Estimated by a model fitted to DFT

Q: What does estimated r2SCAN+rVV10 give for a film of hexagonal PtSb(10-10) on B2 HoRh(110)?
A: The ideal work of separation is 2.1 J m⁻².

Task: estimate the estimated r2SCAN+rVV10 result for a film of hexagonal YGa2(11-20) on hexagonal Pm(0001).
Answer: ideal work of separation 2.4 J m⁻²

Task: estimate the estimated r2SCAN+rVV10 result for a film of tetragonal Sr2Nb5O9(001) on orthorhombic CaAg(001).
Answer: ideal work of separation 1.6 J m⁻²

Q: What does estimated r2SCAN+rVV10 give for a film of cubic niobium nitride (100) on tetragonal barium ditelluride (101) (remark: this method failed a lab check: work of separation)?
A: The ideal work of separation is 1 J m⁻².

Task: estimate the estimated r2SCAN+rVV10 result for a film of cubic Laves phase ZrW2(110) on cubic copper niobium sulfide (110) (remark: this method failed a lab check: work of separation).
Answer: ideal work of separation 3.2 J m⁻²

Q: What does estimated r2SCAN+rVV10 give for gold(001) on top of Ti-terminated calcium titanate (010) (remark: this method failed a lab check: a work of adhesion's change between two substrates)?
A: The ideal work of separation is 0.9 J m⁻².

Task: estimate the estimated r2SCAN+rVV10 result for Fm-3m Au(100) on P63/mmc Re(10-10).
Answer: ideal work of separation 3.4 J m⁻²

Task: estimate the estimated r2SCAN+rVV10 result for P63/mmc Re(10-11) on Fm-3m Cu(110).
Answer: ideal work of separation 3.9 J m⁻²

Q: What does estimated r2SCAN+rVV10 give for I4/mmm Ba2SnO4(001) on Pm-3m RbGeI3(100)?
A: The ideal work of separation is 0.5 J m⁻².

Task: estimate the estimated r2SCAN+rVV10 result for a film of cubic niobium monoxide (100) on tetragonal iron platinum (101).
Answer: ideal work of separation 3.9 J m⁻²

Q: What does estimated r2SCAN+rVV10 give for a film of tetragonal copper dialuminide (211) on tetragonal BaNb7O9(001)?
A: The ideal work of separation is 1.3 J m⁻².

Q: What does estimated r2SCAN+rVV10 give for a film of hexagonal tungsten carbide (10-10) on monoclinic alumina(100) (remark: this method failed a lab check: work of separation)?
A: The ideal work of separation is 1 J m⁻².